ML-r²SCAN+rVV10 gives Ge2 Mg4 O3 S5 (space group R3) (at 300 K) a phonon frequency below which 50% of the heat is carried of 50 1/cm.